Approximate values: calculated results with some random noise added.

Here the pair binding energy for neutral pair from neutral constituents (> 0 is attractive) for Al on La's site next to Al on La's site in hexagonal La2O3 (P-3m1) is given by approximate DFT-HSE06 as about 0.30 eV.
Approximate DFT-HSE06 predicts the migration barrier height along [0 0 1] for Al hopping between interstitial positions in Si₂N₂O (Cmc2₁, orthorhombic, q=+3) to be 1.10 eV.
In the case of the v_Al–O_N center in wurtzite AlN (remark: v_Al can rearrange into a lower defect), the pair binding energy for neutral pair from neutral constituents (> 0 is attractive) from approximate DFT-HSE06 is about 5.13 eV.
If approximate DFT-HSE06 is used for the v_P–Se_P center in cubic InP (F4̄3m) (remark: the host may rearrange around Se_P–v_P(0)), the resulting pair binding energy for neutral pair from neutral constituents (> 0 is attractive) is 0.8 eV.
Using approximate r²SCAN+rVV10, we find that the W_sep for Fm-3m TaC(100) on Im-3m Ta(110) is about 4.67 J m-2.
As for the N_O–F_O center in rutile GeO₂, the metastable triple donor level (2+/3+) below Ec with approximate DFT-HSE06 comes out at about 3.67 eV.
Entry for the tin impurity occupying silicon site 1 in plane 4, surrounded by 4 Si, at an amorphous Zr₀.₅₀Si₀.₅₀ contact on silicon (sample 2): approximate r²SCAN (VASP, relaxed) electron injection barrier shift = 0.03 eV.
System: Al in place of Ga or In at the interface of In0.5Ga0.5P on GaAs(001) (1.56×10¹⁴ per cm²); functional: approximate DFT-r2SCAN; change in band lineup (In₀.₅Ga₀.₅P minus GaAs): about -0.01 eV.
Modelling substitutional Se on the As site at the In₀.₂₅Ga₀.₇₅As/GaAs(001) interface (1.56×10¹⁴ per cm²) with approximate DFT-r2SCAN, one finds that the energy difference ΔE (As site in the bulk-like region of In₀.₂₅Ga₀.₇₅As minus main interfacial site) is about -0.06 eV.
Our approximate DFT-r2SCAN estimate of the unrelaxed work of separation for crystalline HfZr on amorphous Al2O3 with 7 O/nm² between them (remark: a learned potential made the glass) is about 2.51 J m-2.
When migration of the Mg_W–v_W pair in W (Im3̄m, bcc) is treated with approximate DFT-r2SCAN, the vacancy formation energy (Evf) is 3.51 eV.
In the case of the Hᵢ–v_B center in h-BN, the acceptor level (−/0) below Ec from approximate DFT-HSE06 is 3.75 eV.
If you need the pair binding energy for neutral pair from neutral constituents (> 0 is attractive) for the Zn_Ga–Mg_Zn center in InGaZnO₄ (P2/m, an ordered alloy), approximate DFT-HSE06 gives 0.0 eV.
For N on O's site next to Na on Cu's site in Cu2O (Pn-3m), we find the approximate DFT-HSE06 acceptor level (−/0) above Ev to be about 1.25 eV.
Our approximate r²SCAN+rVV10 with HSE06 band edges estimate of the hole barrier from MoSi₂N₄ into Bi₂Te₂S for Bi₂Te₂S/MoSi₂N₄ bilayer (remark: this method failed a lab check: barrier for holes) is 0.0 eV.
In this work, the electron barrier from GaTe into ZrSSe for ZrSSe on GaTe at the approximate r²SCAN+rVV10 with HSE06 band edges level is -1.31 eV.
Within the approximate DFT-HSE06 approximation, the double acceptor level (2−/−) above Ev for the Mg_In–Cd_In center in zinc-blende InP takes the value about 0.13 eV.
The short answer is that the approximate DFT-HSE06 triple acceptor level (3−/2−) above Ev for P on N's site next to a vacancy of Ga in wurtzite GaN (P63mc) (remark: P_N–v_Ga can rearrange into a lower defect) is 2.83 eV.
